# Learned estimates of DFT results for possibly hypothetical materials

## BaCaPd2H6 (space group C2)
ML-GGA-PBEsol results
G-modulus: 23 GPa

## Si-Mg-K-O glass (cation ratio Si:Mg:K = 77:16:7)
ML-r2SCAN+rVV10 results
remark: a learned potential made the glass
formation energy per atom (E_form): -2.9 eV/atom

## V(110) bonded to C(001) (diamond type)
ML-r2SCAN+rVV10 with HSE06 band edges results
Schottky barrier to the conduction band: 4.1 eV

## tetragonal RhSnIrO6 (space group P42nm)
ML-r²SCAN results
estimated Eg: 0.1 eV

## triclinic NaFe2W2O10(-111) surface (space group P-1), from the bulk band edges
ML-HSE results
ionization potential (IP): 7.8 eV

## monoclinic Cs4Hg3ZnV2Ag2Te12 (space group C2)
ML-r²SCAN results
ΔHf: -0.6 eV/atom

## Y4ZnAl12 (space group Im-3m)
ML-r²SCAN results
ΔHf: -0.4 eV/atom

## C9H12O5 (space group P21), Li on H's site
ML-DD-RSH-CAM results
remark: further charges may be stable
(0/+1) charge transition level above the VBM: 2.3 eV

## orthorhombic Th2Co2AsPO2 (space group Cmm2)
ML-r2SCAN+rVV10 results
ΔHf: -2.2 eV/atom

## Ga(SeO4)F (space group C2/c)
ML-r²SCAN results
low-frequency dielectric constant: 7

## Ba2Ni2GeTe (space group Cmc21)
ML-r²SCAN results
incompressibility: 49 GPa

## HP-LaPdSn(10-10) surface
ML-r2SCAN+rVV10 results
E_surf: 1.3 J m⁻²

## crystalline Nb3TiN4/a-HfO2, with 4.5 O/nm² at the interface
ML-r²SCAN results
remark: a learned potential made the glass
work of adhesion Wad for rigid separation: 4.4 J m⁻²

## monoclinic Nb2NiAg2O6 (space group C2/m)
ML-HSE results
estimated Eg: 1.4 eV

## Ba3Ag2Zn2Si4 (space group Immm)
ML-r²SCAN results
G-modulus: 33 GPa

## amorphous Zn10S90
ML-r2SCAN+rVV10 results
remark: a learned potential made the glass
material density: 2.2 g/cm^3